Approximate values from a learned model.

the Ti<sub>2</sub>C(01-12) surface [P-3m1] was studied in ML-r2SCAN, where its work function Φ equals 3.62 eV.

Within ML-HSE06, a Ti<sub>i</sub> center in SrTi<sub>4</sub>O<sub>9</sub> [Pmmn] (remark: further charges may be stable) is found to have a (0/+) donor level above the valence band of 4.25 eV.

Within ML-r2SCAN+rVV10, monolayer hafnium disulfide/lead(100) is found to have an ideal work of separation (unrelaxed) of 0.41 J m⁻².

Zr<sub>6</sub>BePt<sub>2</sub> [Amm2] was studied in ML-r2SCAN, where its shear elastic modulus equals 36.7 GPa.

Within ML-r2SCAN with hybrid band edges, TiCaO<sub>3</sub> deposited on 4H-SiC (remark: a learned potential made the glass; this method failed a lab check) is found to have a conduction-band edge of the insulator above that of the semiconductor of -0.17 eV.

K2Ni2Si2O7 [P-1] was studied in ML-r2SCAN+D4, where its static k value equals 6.28.

Within ML-r2SCAN with hybrid band edges, Ca<sub>0.8</sub>Nb<sub>0.2</sub>O<sub>1.11</sub>N<sub>0.12</sub> deposited on gallium arsenide (remark: a learned potential made the glass; this method failed a lab check) is found to have a conduction-band edge of the insulator above that of the semiconductor of 1.46 eV.

Within ML-r2SCAN+rVV10, Fm-3m Co(110) on Fm-3m CaO(100) (remark: this method failed a lab check) is found to have a W<sub>sep</sub> of 1.24 J m⁻².